Approximate values from a learned model for real and hypothetical materials.

When monoclinic IrHgLi₄Cs₂S₆ (P2₁/c, monoclinic) is calculated with ML-r²SCAN, the effective mass of a hole (m*h) is 5 m₀.
When monoclinic WNa₃F₆ (C2/m, monoclinic) is calculated with ML-r²SCAN+U, the effective mass of a hole (m*h) is 21 m₀.